Properties predicted by machine learning for materials that may not exist (not calculations):

Ti₃Y/a-HfO₂ interface by ML-r²SCAN (remark: a learned potential made the glass; this method failed a lab check) → metal gate effective work function 3.35 eV
K₂O₂ in Immm by ML-HSE06 → electronic dielectric constant 2.28